Estimated by a model fitted to DFT

Crystal	Functional	Remark	W_sep [J m-2]
Ti2AlC(0001)/K2Te(111) junction	estimated r2SCAN+rVV10	this method failed a lab check: work of separation	0.9
PdCoO2(0001)/monoclinic BiVO4(11-1) junction	estimated r2SCAN+rVV10	this method failed a lab check: work of separation	1.8
CaIr2P2(10-10)/CuGaS2(101) junction	estimated r2SCAN+rVV10	-	1.2
Sc(0001) on Sr-ended SrSnO3(010) (orthorhombic perovskite structure)	estimated r2SCAN+rVV10	this method failed a lab check: a work of adhesion's change between two substrates	1.7
SiGe(110)/Cu3NbSe4(110) junction	estimated r2SCAN+rVV10	-	1.1
PdGa(110)/Ca3AsN(100) junction	estimated r2SCAN+rVV10	this method failed a lab check: work of separation	2.3
cubic CdS(100)/As2Se3(010) junction	estimated r2SCAN+rVV10	-	0.4
HfSi2(010)/SnF4(001) junction	estimated r2SCAN+rVV10	this method failed a lab check: work of separation	2.4
Y5Ge3(10-10)/Co2Si(001) junction	estimated r2SCAN+rVV10	-	3.1
P42/mnm Ti2N(111) on R3m InSe(0001)	estimated r2SCAN+rVV10	this method failed a lab check: work of separation	2.1
TaRu(101)/TiRe(100) junction	estimated r2SCAN+rVV10	-	5.9
CoGe2(201)/BaSb2O6(10-11) junction	estimated r2SCAN+rVV10	this method failed a lab check: work of separation	1.2
TiN(001) with a TiAl(101) overlayer	estimated r2SCAN+rVV10	this method has passed no lab check, and failed one on pairs that react	2
P63/mmc NiSb(10-11) on Fm-3m HgF2(111)	estimated r2SCAN+rVV10	this method failed a lab check: work of separation	1.6
Ni2Si(001)/TiAl3(001) junction	estimated r2SCAN+rVV10	-	4
P-31c Ti3O(0001) on I4/mmm TaNi2(001)	estimated r2SCAN+rVV10	-	4.9